interface of BaSnO3 with KTaxNb1−xO3 (x = 0.5) (substrate: BaTiO3(001)) by an ML model of a dielectric-dependent hybrid + SOC (remark: this method failed a lab check) => valence band discontinuity ΔE_v (positive if higher in BaSnO3) -0.5 eV
cubic KSe2 (Pa-3) by ML-r2SCAN+rVV10 => estimated E_gap 1.5 eV
RbC8 (Cmmm), (201) surface by ML-RPBE => DFT-RPBE adsorption energy E_ads of H -0.2 eV
Sn (I41/amd), dilute Ge solute by ML-DFT (r2SCAN) => heat of solution ΔH_sol from the pure element 0.5 eV
orthorhombic La4ErZr6Al7 (Cmmm) by ML-DFT (r2SCAN) => bulk elastic modulus 71 GPa
TiRe in contact with β-Ga2O3 (010) by ML-DFT (r2SCAN) => interface energy -0.3 J/m2
tetragonal Li2AgAsO4 (I-42m) by ML-DFT (r2SCAN) => shear modulus of elasticity 28 GPa
interface of AlSb with In0.1875Al0.8125As0.375Sb0.625 (substrate: AlP0.25Sb0.75(001)) by ML-HSE06 + SOC (remark: this method failed a lab check) => conduction band discontinuity ΔE_c (positive if higher in In0.1875Al0.8125As0.375Sb0.625) 0.0 eV